These calculated values have been blurred a little, so none is exact

| crystal | space group | system | theory | remark | binding energy (positive if they attract) (C_O(-2) + Si_Hf(-2) → C_O–Si_Hf(-4)) [eV] |
|---|---|---|---|---|---|
| HfO₂ | Pca2₁ | Si replacing Hf next to C replacing O | approximate HSE06 | some electrons of C_O–Si_Hf(-4) may be the host's own | 0.17 |